Estimates, from a fitted model

Meanwhile, the ML-estimated heat conductivity of Mg2Ce3As6 is 1.8 W/(m K).

The ML-estimated thermal conductivity of BaSn0.7Ti0.3O3 is 3.30 W/(m K).

KAgS -> ML-estimated thermal conductivity: 0.9 W/(m K)

<!-- NbP0.855As0.095 ML-estimated thermal conductivity: 7.3 W/(m K) -->